In place of calculations or measurements, all entries below give a machine-learned model's estimate of what the named method would yield. Some random noise has been added.

Q: What is the ML-predicted hybrid DFT (HSE06) binding energy of the complex (positive if bound) for neutral defects for the titanium-zinc pair (Ti_Ge–Zn_i) in Ge? A: about 1.5 eV.
For a system consisting of an interstitial Zn atom at the interface of Si(001) with an overlayer of RhSi (remark: an idealized interface), the ML-predicted DFT (r2SCAN) interfacial segregation energy (energy at the preferred interface site, taking the semiconductor interior as zero) is -1.9 eV.
ML-predicted DFT (r2SCAN) predicts the bulk-to-interface segregation energy for the ZrC/SiGe(001) interface with substitutional Bi on the Si site (remark: an idealized interface) to be -1.72 eV.
The ML-predicted hybrid DFT (HSE06) value of the pairing energy for neutral defects (isolated defects minus complex) for the Zrᵢ–Se_F center in fluorite CaF₂ is 6.7 eV.
Based on ML-predicted hybrid DFT (HSE06), the binding energy (positive if they attract) (between neutral defects) for a nitrogen interstitial adjacent to a substitutional aluminum atom in diamond cubic Si is estimated at 1.2 eV.
ML-predicted hybrid DFT (HSE06) predicts the association energy (isolated defects minus complex) for neutral defects for a nearest-neighbor Sr_Ge–Taᵢ pair in zinc-blende SiGe (F-43m, ordered alloy) to be 2.4 eV.
As for Ti-terminated PbTiO₃(100) covered first with C at 0.44 monolayer coverage and then with Mo(110) (remark: this method failed a lab check: a work of adhesion's change between two substrates), the interfacial work of separation with ML-predicted r²SCAN+rVV10 comes out at about 1.13 J/m².
Here the binding energy (positive if they attract) (between neutral defects) for Al on Ge's site next to interstitial Nb in zinc-blende SiGe (F-43m, an ordered alloy) is given by ML-predicted hybrid DFT (HSE06) as about 1.18 eV.
At the ML-predicted hybrid DFT (HSE06) level, the E_bind for neutral pair from neutral constituents (positive means attraction) for vanadium on Si's site next to interstitial Zr in zinc-blende SiGe (F-43m, an ordered alloy) is 1.55 eV.
Checked the ML-predicted DFT (r2SCAN) dopant segregation energy for interstitial Fe at an interface site in the ScNi₂Ga/Si(111) stack (remark: an idealized interface) and got -2.7 eV.
In the case of Cl on S's site next to Ru on Zn's site in zinc-blende ZnS (F-43m), the pair binding energy (neutral defects, energy cost of separating the pair) from ML-predicted hybrid DFT (HSE06) is 0.9 eV.
For the relaxed separation work (lower of the values for leaving the impurity on the film or on the substrate) for Pd(111) on ZnO(101̄0) with Cl at a coverage of 0.60 ML between them (remark: this method failed a lab check: a work of adhesion's change between two substrates), the ML-predicted r²SCAN+rVV10 value is about 0.8 J/m².
